Compound  Symmetry  Case  Functional  Remark  Result
Sn2Ca5N6  #55  missing calcium atom (VCa), at the allowed chemical potentials that minimize its formation energy  ML-r2SCAN+rVV10 with HSE06 band edges  further charges may be stable  formation energy with Fermi level at valence band top (charge +2) 2.82 eV
Fe3RhNb4O16  P2/m  -  ML-HSE06, on the structure from r2SCAN+U, of the electrons alone, at long wavelengths  -  birefringence 0.170